Predictions of a model fitted to DFT for possibly hypothetical materials.

Formula  Space group  Theory  Remark  Result
cesium lithium zirconium fluoride CsLiZrF6  P-31c, no. 163  ML-r2SCAN shifted to the HSE06 gap  -  refractive index n in the crystallographic c direction at λ = 589 nm 1.42
Gd3 Ge5 Pt2 Rh5  Cmcm, no. 63  ML-r²SCAN  -  min(E_non-FM) − EFM -4 meV per magnetic atom
La12U3Ga10O42  P3m1  ML-r²SCAN  -  predicted smallest direct gap 1.80 eV
NaCl (100) with a tetragonal BaTiO3 (100) overlayer  -  ML-r2SCAN+rVV10  -  minimum interfacial distance 2.48 Å
magnesium tin oxide Mg21Sn2O24  P2/m, no. 10  ML-r2SCAN+U  -  V/N 10.11 Å³ per atom
thallium vanadium oxide Tl3VO4  P63, no. 173  ML-r²SCAN  -  E_ZPE 47.3 meV atom⁻¹
Rb3Ca2Br2F5  I4/mmm  ML-r2SCAN shifted to the HSE06 gap  -  optical birefringence at 589 nm 0.0154
Mg-Ni-La-Au compound Mg4NiLa2Au  R-3m, no. 166  ML-r²SCAN  -  ΘD 234 K
Br4 Cu1 Sb3  I-42m, no. 121  ML-r2SCAN+rVV10  -  mh* (ab plane) 1.68 m_e
non-crystalline As22Ge20Se19W39  -  ML-r2SCAN+rVV10  a learned potential made the glass  average atomic coordination 7.3
Hf-Pt-Cu compound HfPtCu11  C2/m, no. 12  ML-r²SCAN  -  interband imaginary permittivity ε″ at 1.25 eV 32.2
Fm-3m Al(100) on R-3m B6P(0001)  -  ML-r2SCAN+rVV10  -  interfacial dipole shift -0.59 eV